Machine-learning estimates, not calculations

Nb3Au (110) grown on Pd2B (101) / ML-r2SCAN+rVV10 / work per unit area to separate the interface into two free surfaces: 4.09 J/m²
YB2 (10-10) grown on Y2BiO2 (103) / ML-r2SCAN+rVV10 / work per unit area to separate the interface into two free surfaces: 2.48 J/m²
Nb5Se4 (110) grown on Os (0001) / ML-r2SCAN+rVV10 / work per unit area to separate the interface into two free surfaces: 2.46 J/m²
YSi (001) grown on LuS (100) / ML-r2SCAN+rVV10 / work per unit area to separate the interface into two free surfaces: 1.16 J/m²
film of Zn (0001) on WO3 (001) / ML-r2SCAN+rVV10 (remark: this method failed a lab check: a work of adhesion's change between two substrates) / reversible work per unit area to separate the interface into two free surfaces: 0.59 J/m²
HfGeO4 (001) grown on La2O2Se (0001) / ML-r2SCAN+rVV10 / work per unit area to separate the interface into two free surfaces: 2.07 J/m²
V3S (110) grown on ScAl3 (110) / ML-r2SCAN+rVV10 / work per unit area to separate the interface into two free surfaces: 2.4 J/m²
β-Co (111) grown on PtGe2 (101) / ML-r2SCAN+rVV10 / work per unit area to separate the interface into two free surfaces: 2.94 J/m²
As (0001) grown on TiW (100) [bcc (100)] / ML-r2SCAN+rVV10 / work per unit area to separate the interface into two free surfaces: 3.09 J/m²
TaSi2 (0001) grown on CoGa (110) / ML-r2SCAN+rVV10 / work per unit area to separate the interface into two free surfaces: 3.76 J/m²
hexagonal YSi2 (11-20) grown on SrF2 (111) / ML-r2SCAN+rVV10 (remark: this method failed a lab check: work of separation) / work per unit area to separate the interface into two free surfaces: 0.81 J/m²
Fd-3m LaRh2(100) on R-3m Sb2Te2Se(0001) / ML-r2SCAN+rVV10 (remark: this method failed a lab check: work of separation) / work per unit area to separate the interface into two free surfaces: 1.57 J/m²